Approximate values: calculated results with some random noise added.

Density functional theory with approximate r2SCAN+rVV10 with HSE06 band edges puts the hole barrier from the lower sheet into the upper for MoSe2/HfNBr bilayer (remark: this method failed a lab check: barrier for holes) at -1.2 eV.
As for Al in a void of the film (site 1, with 2 Ti and 6 Si as neighbours) at a contact of amorphous Ti0.50Si0.50 on Si, wide sample 3, the segregation energy from the bulk with approximate HSE06 (VASP, unrelaxed, k points: 2) comes out at about 0.46 eV.
What does approximate r²SCAN give for the migration barrier (in all three dimensions) of Zn migration by the vacancy mechanism in CoSi2 (Fm-3m, fluorite-type, on Co's site, paired with a vacancy of Co)? 3.41 eV.
The approximate HSE metastable transition level below conduction band (-2/-3) for an oxygen divacancy in hafnium zirconium oxide HfZrO4 (Pc, alloy with ordered site occupancy) is 0.4 eV.
The work of separation obtained with approximate r2SCAN+rVV10 for F-43m AlAs (110) deposited on P63/mmc WSe2 (0001) is about 0.58 J/m².
The transition level above valence band (+2/+1) that approximate HSE assigns to a pair made of Y on the Ca site and La on the Ca site in calcium fluoride CaF2 (Fm-3m) is 8.5 eV.
Question: For a pair made of an O vacancy defect and Ta on the Zr site in monoclinic ZrO2 (P21/c), what is the binding energy (positive if they attract) (Fermi level at the host's own trapped hole's level) in approximate HSE? Answer: -0.35 eV.
The approximate r2SCAN (VASP, on a learned potential's structure, grain ang: 15, mesh ang: 32, relaxed ang: 10) result for the segregation energy per defect of a Σ27(552) grain boundary in Mo with C at interstitial site 2 and substitutional S at the tight site is -2.24 eV.
The approximate r²SCAN result for the segregation energy at the deepest site of a solid solution of technetium in molybdenum at a temperature of 400 K is -0.85 eV.
According to approximate r2SCAN with HSE06 band edges, the hole barrier for a Bi contact on AlGaAs2 (001) (remark: this method failed a lab check: a barrier's change between two contacts on one III–V crystal; this method failed a lab check: a barrier's change between two nitrides or other such compounds on Si or Ge) equals 0.8 eV.
For a substitutional B impurity (Al or In site) at the In0.5Al0.5As/InP(001) interface (impurity sheet density 1.43×10¹⁴ cm⁻²), the segregation energy (from the interior of In0.5Al0.5As) at the approximate r²SCAN level of theory is -0.19 eV.
Entry for a pair made of Mg on the Ti site and Mg on the Ti site in rutile TiO2 (P42/mnm) (remark: sensitive to the host's soft mode; Mg_Ti–Mg_Ti(-4) may not be converged): approximate HSE binding energy (positive if they attract) (Fermi level at mid-gap) = about 0.25 eV.
Our approximate HSE estimate of the migration barrier (along [1 0 1]) for Ru interstitial migration in zirconium oxide ZrO2 (P21/c, monoclinic, +4 charge state, unpaired electrons: 2) is about 2.96 eV.
Going by approximate r²SCAN, the energy relative to the main interface site (in place of Ge, in the interior of Ge) for beryllium substituted for germanium or silicon at the interface of Ge grown on Si(111) (impurity sheet density 1.95×10¹⁴ cm⁻²) should be about -0.24 eV.
For tin incorporated interstitially in an amorphous Ti0.50Si0.50 film contacting Si (site 2 of sample 1, with 3 titanium and 6 silicon neighbors), the shift of the electron barrier at the approximate HSE06 with spin–orbit coupling level of theory is about -0.2 eV.
In this work, the hole barrier from the lower sheet into the upper for BiOCl/LaOCl bilayer (remark: this method failed a lab check: barrier for holes) at the approximate r2SCAN+rVV10 with HSE06 band edges level is 0.2 eV.
